{"formula": "AgPo(VO4)2", "sg": "P1", "xc": "ML-HSE06", "estimated band gap E_g [eV]": 1.5}
{"formula": "Pb4Br9Cl3", "sg": "Amm2", "xc": "ML-HSE06", "estimated band gap E_g [eV]": 1.8}
{"formula": "La2ZnO4", "sg": "Pnma", "xc": "ML-HSE06", "estimated band gap E_g [eV]": 4.4}
{"formula": "In2UBr6", "sg": "P21/c", "xc": "ML-HSE06", "estimated band gap E_g [eV]": 2.7}
{"formula": "Rb6RuO6", "sg": "R-3", "xc": "ML-HSE06", "estimated band gap E_g [eV]": 1.3}
{"formula": "VSCo4", "sg": "P-1", "xc": "ML-HSE06", "estimated band gap E_g [eV]": 0.0}
{"formula": "Sb4Pd16SO", "sg": "C2/m", "xc": "ML-HSE06", "estimated band gap E_g [eV]": 0.0}
{"formula": "SnSiAs2", "sg": "Cmce", "xc": "ML-DD-RSH-CAM with spin-orbit coupling", "estimated band gap E_g [eV]": 0.8}
{"formula": "Rb2MnCrBi3As2", "sg": "Cm", "xc": "ML-HSE06", "estimated band gap E_g [eV]": 0.0}
{"formula": "Li3Ho5S8", "sg": "I4/mmm", "xc": "ML-HSE06", "remark": "4f levels left out", "estimated band gap E_g [eV]": 0.0}
{"formula": "Tl4I3ClO4", "sg": "Cc", "xc": "ML-HSE06", "estimated band gap E_g [eV]": 1.5}
{"formula": "CuMgAlO3", "sg": "R3m", "xc": "ML-DD-RSH-CAM with spin-orbit coupling", "estimated band gap E_g [eV]": 4.7}